A fitted model's guesses (not simulated directly):

ML-r2SCAN+rVV10 run on Cu₃Au(111)/1L MoS₂ junction finished: unrelaxed work of separation = 0.84 J/m²
ML-r2SCAN+rVV10 run on Sr4AlGaSb2Te10 (space group P63mc) finished: mean electron effective mass = 0.31 electron masses
ML-r²SCAN run on Ba₂InF₇ (space group P4/mbm) finished: electronic permittivity by r2SCAN = 2.38
ML-r2SCAN+rVV10 run on arsenious oxide (space group P2₁) (remark: without LO-TO splitting) finished: highest zone-center phonon frequency = 831 cm⁻¹
ML-r²SCAN run on Hf2Zr2TiC4As (space group C2/m) finished: formation energy = -1.02 eV per atom
ML-r²SCAN run on melilite-type Ca₂ZnSi₂O₇ finished: static dielectric constant = 10.5
ML-HSE06 run on K₂Dy₄Cd₄Se₉ (space group C2/m) (remark: 4f levels left out) finished: estimated band gap = 1.19 eV
ML-DD-r2SCANH with spin-orbit coupling run on BaYO(BO3) (space group P-62m) finished: estimated band gap = 6.77 eV
ML-r2SCAN+rVV10 with HSE06 band edges run on LiBr(100) [Fm3̄m]/YSF(0001) [P6₃/mmc] interface finished: valence offset (film less substrate) = -0.28 eV
ML-r²SCAN run on Sc₂SnTa (space group P2₁/m) finished: plasma frequency = 2.61 eV
ML-r2SCAN with HSE06's shift run on melt-quenched amorphous Al₀.₆₄Si₀.₃₆O₁.₆₈ (remark: a learned potential made the glass; this method failed a lab check) finished: estimated Tauc gap = 6.04 eV
ML-r²SCAN run on Ca2Mg3H10 (space group C2/m) finished: mean lattice thermal conductivity with one isotope of each element at 300 K by the Boltzmann equation in r2SCAN = 6.1 W/(m K)
ML-r2SCAN with HSE06 band edges run on PtGa2 on Si(111) (remark: this method failed a lab check) finished: electron barrier = 0.75 eV
ML-r²SCAN run on zinc aluminum sulfide (space group Cmc2₁) finished: electronic permittivity by r2SCAN = 4.90
ML-r²SCAN run on Ga2O3 (space group Pbcn), (001) surface finished: surface energy = 1.52 J/m²
ML-r2SCAN+U run on Ti₂VO₅ (space group Cmcm) finished: mean electron effective mass = 2.72 electron masses